Estimates, from a fitted model

# ML-estimated volume per atom [Å³/atom]; ML-estimated fusion temperature [kelvin]
Cl3N10Na13P4, 14.59 1170
O4PbSc2, 13.37 1948
Y5GaSi0.5Co4.5, 20.0 1292
Ge2NdOs2, 18.08 2074
Li7N4Sb, 9.83 1176
InRbTe2, 36.9 1044
Gd2Cu2In, 21.6 1209
Zn2GeP4Si, 19.52 1505
Ge3RhTb2, 20.1 1683
BiCs3S11Ta2, 29.0 1053
BiNa5O5, 14.44 1112
BaBrH5O6, 12.06 638
Pt0.95Cu0.05, 14.95 1866
P-1 NbO2F6, 14.60 355
Cmc21 K2LiAsO4, 15.24 1189
N4Na2O11, 12.52 480
LaRh3W2, 17.08 2034
La3NbO4S3, 18.22 1952
CeZn0.8Si1.25Ge0.75, 20.2 1459
Li4N12O24Pd3Rb2, 13.10 599
CaCu2P, 16.35 1368
CsSnTe3, 40.9 836
Be3F12Mn2Rb2, 13.77 994
H4OP2S, 14.05 365
C2/c As3Cu6H18O6RuS6, 12.46 621
YbV, 22.7 1199
Pa-3 MgN2O6, 11.89 687
CaAsPbF, 21.9 1239
H12I2O13, 9.51 393
Ag6Ca3S2Se14Sn5, 24.9 1013
Ge2Os, 15.52 1553
P2_1/c AgCl2H8OTe3, 17.62 448